GaAsP (87.5% P)/indium phosphide heterojunction (substrate: GaAs(001)) by ML-HSE06 + spin-orbit coupling (remark: this method failed a lab check) -> conduction band step from GaAs0.125P0.875 to InP -0.24 eV
(10-14) Ca2NiZn surface in #160 by ML-r2SCAN+rVV10 -> work function 2.98 eV
GaAsP (93.75% P)/zinc selenide heterojunction (substrate: Si0.5625Ge0.4375(001)) by ML-HSE06 + spin-orbit coupling (remark: this method failed a lab check) -> conduction band step from GaAs0.0625P0.9375 to ZnSe -0.01 eV
MgPd(111) [Pm-3m]/boron arsenide (111)B [F-43m] interface, lattice match 3 by ML-r2SCAN+rVV10 with HSE06 band edges (remark: this method failed a lab check) -> n-type Schottky barrier height 1.43 eV
(010) NiOsO4 surface in #65 by ML-r2SCAN -> Cl adsorption energy (r2SCAN) 0.44 eV
zirconium silicon sulfide/1L gallium selenide by ML-r2SCAN+rVV10 with HSE06 band edges (remark: this method failed a lab check) -> n-type Schottky barrier height 1.49 eV
a-(La2O3)0.835(Al2O3)0.107(ZrO2)0.058 by ML-r2SCAN+rVV10 (remark: a learned potential made the glass) -> formation energy E_f -3.64 eV/atom
Mn3Ni3PtSe4 in #38 by ML-r2SCAN -> direction-averaged coefficient of linear thermal expansion (CLTE) at 300 K 14.8 ppm/K
MgHg2Be2Te5 in #5 by ML-r2SCAN+rVV10 -> compression modulus 47.6 GPa
Hg0.3125Zn0.1875Mg0.5S0.4375Se0.3125Te0.25/InAlAs (31.25% In) heterojunction (substrate: InP(001)) by ML-HSE06 + spin-orbit coupling (remark: this method failed a lab check) -> valence band step from In0.3125Al0.6875As to Hg0.3125Zn0.1875Mg0.5S0.4375Se0.3125Te0.25 -0.47 eV
gold(111) on top of rock salt-type tantalum carbide (001) by ML-r2SCAN+rVV10 (remark: this method failed a lab check) -> interfacial work of separation 1.90 J m-2
a-(Al2O3)0.491(Y2O3)0.263(SiO2)0.246 by an ML model of a learned potential -> dens. 3.60 g/cm³
amorphous Al48B31Si21 oxynitride with 5% N by ML-r2SCAN (remark: a learned potential made the glass) -> total dielectric constant (electronic + ionic) 5.81
copper gallium diselenide (110) [I-42d] with a calcium pyrovanadate (001) [P-1] overlayer by ML-r2SCAN+rVV10 (remark: this method failed a lab check) -> interfacial work of separation 0.56 J m-2
CaAl2C2 in #164, pair of Al_Ca and Ca_Al antisite defects, charge: 0 by ML-r2SCAN -> close anti-site pair energy 5.36 eV
a-(ZrO2)0.484(Al2O3)0.191(HfO2)0.242(Ta2O5)0.083 by ML-r2SCAN with HSE06's shift (remark: a learned potential made the glass; this method failed a lab check) -> estimated optical band gap E_g from the Tauc plot 5.08 eV
C26H34O4 in #2 by ML-HSE06 -> estimated bandgap energy 3.93 eV
W(110) on SrHfO3(001) (orthorhombic perovskite structure) by ML-r2SCAN+rVV10 with HSE06 band edges -> n-type Schottky barrier height 1.54 eV
CaPt7Si2 in #139 by ML-r2SCAN -> Drude plasma energy ħΩ_p 4.28 eV
NbNiAl in Cmcm, neutral Ni vacancy, Ni-rich by ML-r2SCAN -> E_f 2.23 eV
(110) Na2CdSnSe2S2 surface in #89 by ML-r2SCAN+rVV10 -> surface formation energy 0.43 J m-2
Zr5Ta3InGa6Ir2 in #140 by ML-r2SCAN -> Drude plasma energy ħΩ_p 2.10 eV
scandium(0001) on top of Zr-ended orthorhombic perovskite-type calcium zirconate (010) by ML-r2SCAN+rVV10 with HSE06 band edges -> n-type Schottky barrier height 1.00 eV
amorphous Ti81La19 oxide by ML-r2SCAN (remark: a learned potential made the glass) -> total dielectric constant (electronic + ionic) 30.2
SmNi2Be2 in I4/mmm by ML-r2SCAN -> enthalpy of formation -0.29 eV/atom
BaMn3S4 in P21/m by ML-HSEsol -> enthalpy of formation -1.44 eV/atom
Y3Rh2AgIn3 in #189 by ML-r2SCAN -> compression modulus 95 GPa
TlTaP2O8 in Pnma by ML-r2SCAN -> conduction-band effective mass 1.74 m0
tellurium trioxide (01-12) [R-3c] with an yttrium disilicide (103) [I41/amd] overlayer by ML-r2SCAN+rVV10 (remark: this method failed a lab check) -> interfacial work of separation 5.47 J m-2
Al4In4SnC7 in Cmce, C vacancy, in the growth that favours it most by ML-r2SCAN with HSE06 band edges (remark: further charges may be stable) -> ΔH_f (E_F = E_VBM + E_g/2) 1.45 eV
copper gallium diselenide (110) [I-42d] with a lithium oxide (111) [Fm-3m] overlayer, lattice match 2 by ML-r2SCAN+rVV10 (remark: this method failed a lab check) -> interfacial work of separation 0.38 J m-2
BaIrAl in #129 by ML-r2SCAN -> shear modulus 17.9 GPa